Estimated by a model fitted to DFT

With ML-HSE06, we obtain for Cd on Al's site next to Fe on Al's site in zinc-blende AlAs (F-43m) an association energy (Cd_Al⁻ + Fe_Al⁺ ⇌ (Cd_Al-Fe_Al)⁰, positive = bound) of 0.38 eV.
With ML-predicted HSE06, we obtain for a Be_In-Mn_i pair in CuAu-type In0.5Ga0.5As (ordered alloy phase) (remark: shallow levels aren't counted) a (+/0) donor level above the valence band of 0.59 eV.